Estimates for ideal, clean interfaces

1. rhombohedral Fe<sub>2</sub>O<sub>3</sub> (01-12) on cubic SrO (100): ML-predicted r2SCAN+rVV10 work per unit area to separate the interface into two free surfaces 2.1 J/m²
2. hexagonal Hf<sub>5</sub>Al<sub>3</sub>N (10-10) on cubic MgAu (110): ML-predicted r2SCAN+rVV10 work per unit area to separate the interface into two free surfaces 2.7 J/m²
3. I41/amd YSi2(103) on Pnnm CuSe2(001): ML-predicted r2SCAN+rVV10 work per unit area to separate the interface into two free surfaces 1.4 J/m²
4. Ibam V6Si5(011) on P63/mmc Nb2AlC(10-10): ML-predicted r2SCAN+rVV10 work per unit area to separate the interface into two free surfaces 2.7 J/m²